Neural-network predictions for materials that may not exist (not simulated directly):

With ML-r²SCAN, we obtain for a film of CoRe on a-Al<sub>2</sub>O<sub>3</sub>, interfacial oxygen 4.5 nm⁻² (remark: a learned potential made the glass; this method failed a lab check) an effective work function of 5.04 eV. Calculations on a film of crystalline Ti<sub>3</sub>PtC<sub>4</sub> on a-HfO<sub>2</sub> with ML-r²SCAN (remark: a learned potential made the glass; this method failed a lab check) yield an effective work function of 4.67 eV. With ML-r²SCAN, we obtain for a film of Re<sub>3</sub>Pb on a-ZrO<sub>2</sub> (remark: a learned potential made the glass; this method failed a lab check) an effective work function of 4.45 eV. Calculations on crystalline TaAlN2 on amorphous ZrO2 with ML-r²SCAN (remark: a learned potential made the glass; this method failed a lab check) yield an effective work function of 3.90 eV. Calculations on W3Ta on amorphous ZrO2 with 4.5 O/nm² between them with ML-r²SCAN (remark: a learned potential made the glass; this method failed a lab check) yield an effective work function of 4.09 eV. With ML-r²SCAN, we obtain for crystalline Nb3Pt on amorphous ZrO2 (remark: a learned potential made the glass; this method failed a lab check) an effective work function of 3.81 eV. Calculations on a film of MgNb on a-ZrO<sub>2</sub> with ML-r²SCAN (remark: a learned potential made the glass; this method failed a lab check) yield an effective work function of 3.54 eV. Calculations on a film of BaMg on a-HfSiO<sub>4</sub>, interfacial oxygen 2 nm⁻² with ML-r²SCAN (remark: a learned potential made the glass; this method failed a lab check) yield an effective work function of 3.64 eV. Calculations on a film of ReNi on a-SiO<sub>2</sub> with ML-r²SCAN (remark: a learned potential made the glass; this method failed a lab check) yield an effective work function of 4.34 eV. Calculations on a film of crystalline BiNbC<sub>2</sub> on a-ZrO<sub>2</sub> with ML-r²SCAN (remark: a learned potential made the glass; this method failed a lab check) yield an effective work function of 4.24 eV. With ML-r²SCAN, we obtain for a film of AgSn on a-HfO<sub>2</sub>, interfacial oxygen 7 nm⁻² (remark: a learned potential made the glass; this method failed a lab check) an effective work function of 5.07 eV. Calculations on crystalline Ti3Tl on amorphous Al2O3 with ML-r²SCAN (remark: a learned potential made the glass; this method failed a lab check) yield an effective work function of 3.78 eV. Calculations on a film of crystalline W<sub>3</sub>TaC<sub>4</sub> on a-ZrO<sub>2</sub> with ML-r²SCAN (remark: a learned potential made the glass; this method failed a lab check) yield an effective work function of 4.04 eV. Calculations on a film of largely disordered CuNb on a-Al<sub>2</sub>O<sub>3</sub> with ML-r²SCAN (remark: a learned potential made the glass; this method failed a lab check) yield an effective work function of 3.96 eV. With ML-r²SCAN, we obtain for a film of Ir<sub>3</sub>Ta on a-ZrO<sub>2</sub> (remark: a learned potential made the glass; this method failed a lab check) an effective work function of 4.51 eV. Calculations on crystalline Re3YC4 on amorphous ZrO2 with ML-r²SCAN (remark: a learned potential made the glass; this method failed a lab check) yield an effective work function of 3.90 eV.